Surrogate-model predictions

I4/mmm Gd<sub>2</sub>BiO<sub>2</sub>(001)/Fm-3m Cu(100) interface by estimated r2SCAN+rVV10 -> work per unit area to separate the interface into two free surfaces 2.25 J/m2